SrYCuTe2S (Cmcm), Cu migration by the vacancy mechanism, charge: 1, path: the easiest
functional: ML-r2SCAN on a learned potential's paths
E_mig: 0.79 eV

orthorhombic InSe (#58), migration of the Se vacancy, ion charge: -2, path: the easiest
functional: ML-HSE06 on a learned potential's paths
E_mig: 0.71 eV

rhombohedral Sb2S3 (#166), interstitial S diffusion, path: the easiest
functional: ML-HSE06 on a learned potential's paths
E_mig: 0.46 eV

orthorhombic Ca3La4Y2O12 (#62), migration of the O vacancy, ion charge: -2, path: the easiest
functional: ML-HSE06 on a learned potential's paths
E_mig: 0.53 eV

Rb2UO4 (I4/mmm), Rb migration by the interstitial mechanism, charge: 1, path: the easiest
functional: ML-HSE06 on a learned potential's paths
E_mig: 0.30 eV

monoclinic Y4GaN5 (#10), migration of the Ga vacancy, ion charge: 3, path: the easiest
functional: ML-r2SCAN on a learned potential's paths
E_mig: 2.27 eV

monoclinic Sc7GaO12 (#15), migration of the O vacancy, ion charge: -2, path: the easiest
functional: ML-HSE06 on a learned potential's paths
E_mig: 1.02 eV

tetragonal Sc2Rh5GeB2 (#127), interstitial Rh diffusion, path: the easiest
functional: ML-r2SCAN on a learned potential's paths
E_mig: 0.20 eV

Sr2V2O7 (P-1), Sr migration by the vacancy mechanism, charge: 2, path: the easiest
functional: ML-HSE06 on a learned potential's paths
E_mig: 1.35 eV

Fe5O7 (F-43m), O migration by the vacancy mechanism, charge: 2, path: the easiest
functional: ML-r2SCAN+U on a learned potential's paths
E_mig: 0.94 eV

orthorhombic CsSnCl3 (#33), interstitial Cl diffusion, ion charge: -1, path: the easiest
functional: ML-r2SCAN+rVV10 on a learned potential's paths
E_mig: 0.26 eV

orthorhombic Mg2Zn10Hg3Se15 (#26), interstitial Hg diffusion, ion charge: 2, path: the easiest
functional: ML-r2SCAN+rVV10 on a learned potential's paths
E_mig: 0.47 eV